* 1L α-In2Se3 (octahedral In down) contacted by Td-WTe2: ML-r²SCAN+rVV10 with HSE06 band edges (remark: this method failed a lab check) electron barrier height -0.20 eV
* ThScSN (P-3m1), neutral N vacancy, N-rich: ML-r2SCAN meta-GGA formation enthalpy 4.45 eV
* Ca3PbS4 (Pm-3m, No. 221): ML-HSE06 hybrid DFT predicted bandgap energy 1.60 eV
* LaRh3 on H-terminated diamond(100): ML-r²SCAN with HSE06 band edges (remark: this method failed a lab check) electron barrier height 3.37 eV
* TiMo2S4(001) slab (C2/m, No. 12): an ML model of the study of adsorption in HSE06+D4 (starting from r²SCAN's structures) ΔE_H* (HSE06+D4) -0.34 eV
* ordered CuGeSe0.5S1.5 (C2, No. 5), point defect V_Ge: ML-HSE06 hybrid DFT (remark: further charges may be stable) trap level Et − Ev (-/0) 0.15 eV
* Nb2Se9 (P-1, No. 2), point defect Br_Se: ML-HSE06 hybrid DFT (remark: further charges may be stable) trap level Et − Ev (0/+) 0.22 eV
* a-NiTaHfP (atomic ratio Ni:Ta:Hf:P = 26:13:11:50): ML-r2SCAN meta-GGA (remark: a learned potential made the glass) density (d) 8.37 g/cc